Output of a DFT surrogate for materials that may not exist (not simulated directly):

* amorphous As19Se81 (at.%): ML-r2SCAN with HSE06's shift (remark: a learned potential made the glass; this method failed a lab check) predicted Tauc-plot optical bandgap 1.50 eV
* amorphous SnO2–In2O3–ZnO (89.5 mol% SnO2, 5.3 mol% In2O3, 5.3 mol% ZnO): ML-r2SCAN with HSE06's shift (remark: a learned potential made the glass; this method failed a lab check) predicted Tauc-plot optical bandgap 2.14 eV
* amorphous Sr66Si34 oxide: ML-r2SCAN with HSE06's shift (remark: a learned potential made the glass; this method failed a lab check) predicted Tauc-plot optical bandgap 5.21 eV
* amorphous (ZrO2)0.461(HfO2)0.416(Ta2O5)0.084(Al2O3)0.039: ML-r2SCAN with HSE06's shift (remark: a learned potential made the glass; this method failed a lab check) predicted Tauc-plot optical bandgap 5.00 eV
* amorphous Ta8Ge26As5Se61 (at.%): ML-r2SCAN with HSE06's shift (remark: a learned potential made the glass; this method failed a lab check) predicted Tauc-plot optical bandgap 1.50 eV
* amorphous (SiO2)0.611(La2O3)0.25(Al2O3)0.139: ML-r2SCAN with HSE06's shift (remark: a learned potential made the glass; this method failed a lab check) predicted Tauc-plot optical bandgap 6.39 eV
* amorphous (SiO2)0.649(MgO)0.287(Al2O3)0.064: ML-r2SCAN with HSE06's shift (remark: a learned potential made the glass; this method failed a lab check) predicted Tauc-plot optical bandgap 6.25 eV
* amorphous Ti58Hf24Si18 oxide: ML-r2SCAN with HSE06's shift (remark: a learned potential made the glass; this method failed a lab check) predicted Tauc-plot optical bandgap 4.22 eV
* amorphous As7Sb8Te85 (at.%): ML-r2SCAN with HSE06's shift (remark: a learned potential made the glass; this method failed a lab check) predicted Tauc-plot optical bandgap 0.49 eV
* amorphous (ZrO2)0.838(Sc2O3)0.117(CaO)0.045: ML-r2SCAN with HSE06's shift (remark: a learned potential made the glass; this method failed a lab check) predicted Tauc-plot optical bandgap 5.15 eV
* amorphous (B2O3)0.391(SiO2)0.361(Al2O3)0.113(TiO2)0.135: ML-r2SCAN with HSE06's shift (remark: a learned potential made the glass; this method failed a lab check) predicted Tauc-plot optical bandgap 4.82 eV
* amorphous (Bi2O3)0.492(MgO)0.438(P2O5)0.07: ML-r2SCAN with HSE06's shift (remark: a learned potential made the glass; this method failed a lab check) predicted Tauc-plot optical bandgap 3.35 eV